Estimates, from a fitted model

# ML-estimated atomic volume [Å³/atom]; ML-estimated coefficient of thermal conductivity [W/m·K]; ML-estimated elastic modulus [GPa]
SbAg2 | 20.4 25.3 59
EuRbH2S2O9 | 13.06 2.41 50
Fe2Ba2NbClO8 | 15.30 2.08 100
WEu6O12 | 14.00 2.82 170
MnSb0.85Bi0.15S2Br | 23.7 0.90 43
Cu4SmAs2 (Pnnm) | 15.93 10.5 110
YKSe2 | 28.6 3.20 62
Na2MnGeO4 | 13.77 3.45 70